Values estimated by a neural network for materials that may not exist (not simulated directly)

MgGa2H8 (P-3m1) by ML-hybrid DFT (HSE06) -> predicted band gap 5.47 eV
KRaLaO3 (Cmcm) by ML-hybrid DFT (HSE06) -> predicted band gap 3.63 eV
FrBTe₃ (P4̄) by ML-DD-r2SCANH with spin-orbit coupling -> predicted band gap 2.08 eV
MnSn₂(BO₃)₂ (C2/m) by ML-hybrid DFT (HSE06) -> predicted band gap 2.49 eV